## BaIr2Sb2 in I4/mmm
ML-r²SCAN results
electrical resistivity at 300 K: 50 micro-ohm cm